AlGaN2(0001)–Ta2Ni interface by ML-r²SCAN → areal energy density of the interface 0.9 J m⁻²
PbTiO3/PbSn0.5Ti0.5O3 heterojunction (substrate: BaZrO3(001)) by an ML model of a dielectric-dependent hybrid + spin-orbit coupling (remark: this method failed a lab check) → ΔEc (second layer relative to the first layer) 0.5 eV